Estimates for ideal, clean interfaces

Formula & Theory & Remark & Work of separation [J/m²] \\
\hline
Fm-3m ZrN(100) on Fm-3m Ar(100) & ML-estimated r2SCAN+rVV10 & this method failed a lab check: work of separation & 0.2 \\
Na$_3$OCl(110) [Pm$\bar{3}$m]/PbTe(100) [Fm$\bar{3}$m] & ML-estimated r2SCAN+rVV10 & - & 0.5 \\
PtGe$_2$(010) [Pnnm]/MnPt(110) [P4/mmm] & ML-estimated r2SCAN+rVV10 & - & 2.7 \\
Si-terminated CoSi(111) (FeSi structure)/Ti(0001) interface & ML-estimated r2SCAN+rVV10 & this method has passed no lab check, and failed one on pairs that react & 4.8 \\
Pm-3m FeNi3(100) on I4/mcm Ni2B(211) & ML-estimated r2SCAN+rVV10 & - & 4.6 \\
Co(111) [Fm$\bar{3}$m]/Nb$_3$Si$_2$(111) [P4/mbm] & ML-estimated r2SCAN+rVV10 & - & 3.9 \\
Tm(0001) [P6$_3$/mmc]/Na$_2$Se(111) [Fm$\bar{3}$m] & ML-estimated r2SCAN+rVV10 & this method failed a lab check: work of separation & 0.6 \\
WTe$_2$(001) [Pmn2$_1$]/ZnGeN$_2$(010) [Pna2$_1$] & ML-estimated r2SCAN+rVV10 & this method failed a lab check: work of separation & 0.4 \\
Pnnm RuP2(101) on P63mc InN(11-20) & ML-estimated r2SCAN+rVV10 & - & 2.7 \\
R-3m PtTe(0001) on Fm-3m Al(110) & ML-estimated r2SCAN+rVV10 & - & 0.9 \\
Hf(10$\bar{1}$1) [P6$_3$/mmc]/Er(0001) [P6$_3$/mmc] & ML-estimated r2SCAN+rVV10 & - & 3 \\
Im-3m Na(110) on R-3m RbLuO2(0001) & ML-estimated r2SCAN+rVV10 & this method failed a lab check: work of separation & 0.1 \\
CaSnO$_3$(100) [Pnma]/Mg$_2$Si(110) [Fm$\bar{3}$m] & ML-estimated r2SCAN+rVV10 & - & 1.9 \\
GaAs(110) [F$\bar{4}$3m]/NaLuS$_2$(10$\bar{1}$4) [R$\bar{3}$m] & ML-estimated r2SCAN+rVV10 & - & 0.5 \\
Pnma NiGe(001) on P21/m Nb2Se3(10-1) & ML-estimated r2SCAN+rVV10 & - & 0.9 \\
CaS(100) [Fm$\bar{3}$m]/Ba$_2$ZnN$_2$(101) [I4/mmm] & ML-estimated r2SCAN+rVV10 & - & 0.5 \\
PdAs$_2$(100) [Pa$\bar{3}$]/ZrS$_3$(001) [P2$_1$/m] & ML-estimated r2SCAN+rVV10 & this method failed a lab check: work of separation & 0.3 \\
Sb$_2$Te(0001) [P$\bar{3}$m1]/CdP$_2$(100) [Pna2$_1$] & ML-estimated r2SCAN+rVV10 & this method failed a lab check: work of separation & 0.5 \\